Rough figures, taken from calculations and perturbed at random.

The approximate r²SCAN number for the trap level E_t − E_v (+2/0) of the (As_Ga–As_Ga) defect complex in ZB gallium(III) arsenide (remark: the host may rearrange around As_Ga–As_Ga(0)) is 0.92 eV.
Approximate dielectric-dependent hybrid with spin–orbit coupling E_c(LaGa0.5Sc0.5O3) - E_c(La0.5Y0.5Al0.75In0.25O3) for La0.5Y0.5Al0.75In0.25O3/LaGa0.5Sc0.5O3 on NaNbO3(001) (remark: this method failed a lab check: barrier for electrons): 0.1 eV.
The approximate HSE06 with spin–orbit coupling prediction for the E_c(Al0.0625Ga0.9375P) - E_c(Al0.9375Ga0.0625As0.5P0.5) of the Al0.9375Ga0.0625As0.5P0.5–AlGaP (Al content 6.25%) heterointerface grown on GaP(001) is 0.30 eV.
At the approximate r²SCAN level, the E_c(Si0.5Ge0.5) - E_c(Si) for the interface of Si0.5Ge0.5 on Si(110) (remark: the alloy is an ordered stand-in) is 0.03 eV.
The short answer is that the approximate r²SCAN minimum computed energy of the pair at 4.54 Å relative to the pair at its shortest separation (total charge -4) for the (Ca_Hf–Sr_Hf) defect complex in monoclinic hafnia (P21/c, no. 14) is -0.2 eV.
Density functional theory with approximate HSE06 puts the 3D migration barrier for Cr_i migration in zincblende indium(III) phosphide (F-43m, no. 216, 1+ charge state, unpaired electrons: 5) at 0.9 eV.
When the (In_Hf–Mg_Hf) defect complex in monoclinic hafnia (P21/c, no. 14) (remark: the host may rearrange around In_Hf–Mg_Hf(0)) is treated with approximate HSE06, the E_b (> 0 is attractive) for neutral pair from neutral constituents is about 0.99 eV.
If you need the E_b (> 0 is attractive) for Fermi level at the valence band maximum for the (H_i–O_i) defect complex in quartz (silicon dioxide) (P3221, no. 154), approximate HSE06 gives about -0.9 eV.
Density functional theory with approximate r²SCAN puts the interstitial energy in the GaAs interior with respect to the main interface site for the Li interstitial at the interface between GaAs and the Ge(001) substrate (areal density 1.55 × 10¹⁴ cm⁻²) at 0.3 eV.
Based on approximate r²SCAN, the solute–vacancy binding energy E_b (E_b > 0 for attraction) for diffusion of molybdenum-site tungsten via molybdenum vacancies in bcc molybdenum (Im-3m, no. 229) is estimated at about 0.1 eV.
For the grain boundary segregation energy per defect of a Σ5(310) grain boundary in Co with B in hole 1 and H in hole 2 and H in hole 3 and Si for its tight atom, approximate r²SCAN yields -0.74 eV.
For post-perovskite CaPtO3(010)/rhombohedral MoS2(0001), approximate r2SCAN+rVV10 with HSE06 band edges gives the E_v(CaPtO3) - E_v(MoS2) as 0.46 eV.
Next is B migration by the interstitial mechanism in WSe2 (P63/mmc, bulk 2H, charge -1), where approximate HSE06 puts the ΔE_m for migration in the (0 0 1) plane at 2.0 eV.
Based on approximate r²SCAN, the ΔE_m for migration in the (0 0 1) plane for Co_i migration in hexagonal boron nitride (P63/mmc, no. 194, neutral charge state, unpaired electrons: 1) is estimated at 0.10 eV.
